crystal & space group & system & method & remark & transition level ε(0/-) measured from the VBM [eV] \\
\hline
hexagonal hafnium disulfide (HfS$_2$) & P6$_3$/mmc & Cu$_{i}$ defect & ML-r2SCAN+rVV10 with HSE06 band edges & further charges may be stable & 2.06 \\
triclinic calcium metasilicate (CaSiO$_3$) & P$\bar{1}$ & C$_{O}$ defect & ML-r2SCAN with HSE06 band edges & further charges may be stable & 3.77 \\
Sr6Nd3B2P2RuO13 & Pmmn & Be on B's site & ML-r2SCAN with HSE06 band edges & further charges may be stable; 4f levels left out & 0.26 \\
Zn2TeSe & R3m & Li on Zn's site & ML-HSE06 & further charges may be stable & 0.04 \\
InF3 & Cmcm & S on F's site & ML-HSE06 & further charges may be stable & 5.02 \\
barium tungstate-II & - & N$_{O}$ defect & ML-r2SCAN with HSE06 band edges & further charges may be stable & 2.16 \\
orthorhombic ordered Mg$_{0.75}$Hg$_{0.25}$S & Pmn2$_1$ & Li$_{Mg}$ defect & ML-r2SCAN with HSE06 band edges & further charges may be stable & 0.91 \\
triclinic ordered GeSe$_{0.875}$S$_{0.125}$ & P$\bar{1}$ & V$_{Ge}$ defect & ML-HSE06 & further charges may be stable & 0.05 \\
triclinic Bi$_6$Mo$_2$O$_{15}$ & P1 & Ti$_{O}$ defect & ML-DD-RSH-CAM & further charges may be stable & 3.44 \\
cubic CuMgScTe$_3$ & P23 & Cr$_{Mg}$ defect & ML-HSE06 & further charges may be stable & 0.77 \\
monoclinic BaAs$_2$ & Pc & Ge$_{As}$ defect & ML-r2SCAN+rVV10 with HSE06 band edges & further charges may be stable & 0.33 \\
tetragonal Cs$_2$CaEuSb$_2$ & P$\bar{4}$m2 & V$_{Sb}$ defect & ML-DD-RSH-CAM & further charges may be stable & 2.50 \\